Task: estimate the ML-r²SCAN+U result for Rb<sub>2</sub>NiF<sub>5</sub> (space group P2<sub>1</sub>2<sub>1</sub>2<sub>1</sub>).
Answer: largest local moment 1.10 μ_B